Machine-learning estimates for real and hypothetical materials

Compound, Functional, Remark, Interfacial work of separation [J/m²]
PbF4 homobilayer, ML-r2SCAN+rVV10, this method failed a lab check, 0.44
GeTeSe homobilayer, ML-r2SCAN+rVV10, this method failed a lab check, 0.29
FeBr2 homobilayer, ML-r2SCAN+rVV10, this method failed a lab check, 0.21
InTeBr homobilayer, ML-r2SCAN+rVV10, this method failed a lab check, 0.20
bilayer Sb4Te3Se3, ML-r2SCAN+rVV10, this method failed a lab check, 0.31
MnTe homobilayer, ML-r2SCAN+rVV10, this method failed a lab check, 0.32
MnSe homobilayer, ML-r2SCAN+rVV10, this method failed a lab check, 0.35
CrOBr homobilayer, ML-r2SCAN+rVV10, this method failed a lab check, 0.25
Nb3GaTe6 homobilayer, ML-r2SCAN+rVV10, this method failed a lab check, 0.34
Zn3Al2S6 homobilayer, ML-r2SCAN+rVV10, this method failed a lab check, 0.39
Bi3Te4 homobilayer, ML-r2SCAN+rVV10, this method failed a lab check, 0.33
bilayer NiSc2Te4, ML-r2SCAN+rVV10, this method failed a lab check, 0.34
W5AlI2 homobilayer, ML-r2SCAN+rVV10, this method failed a lab check, 0.36
VPS3 homobilayer, ML-r2SCAN+rVV10, this method failed a lab check, 0.26
TaTe4Cl homobilayer, ML-r2SCAN+rVV10, this method failed a lab check, 0.31
bilayer Ni2SbP2, ML-r2SCAN+rVV10, this method failed a lab check, 0.49
CrBr3 homobilayer, ML-r2SCAN+rVV10, this method failed a lab check, 0.20
TiSiTe homobilayer, ML-r2SCAN+rVV10, this method failed a lab check, 0.46
bilayer LaTe5, ML-r2SCAN+rVV10, this method failed a lab check, 0.34
Nb2PtS6 homobilayer, ML-r2SCAN+rVV10, this method failed a lab check, 0.35
ZrNI homobilayer, ML-r2SCAN+rVV10, this method failed a lab check, 0.26
two-layer In2Te5 (bulk space group 15), ML-r2SCAN+rVV10, this method failed a lab check, 0.28
bilayer Td-TaSe2, ML-r2SCAN+rVV10, this method failed a lab check, 0.36
bilayer Ta2TlS3, ML-r2SCAN+rVV10, this method failed a lab check, 0.44